Approximate values from a learned model for real and hypothetical materials (not simulated directly).

ML-r2SCAN meta-GGA run on monoclinic Ag2Se3Si [P21/c], at T = 300 K finished: lattice thermal conductivity κl in the absence of isotopic disorder = 0.36 W/(m·K)
ML-r2SCAN meta-GGA run on monoclinic Ge5N8Zn2 [C2/c], at T = 300 K finished: lattice thermal conductivity κl in the absence of isotopic disorder = 31.0 W/(m·K)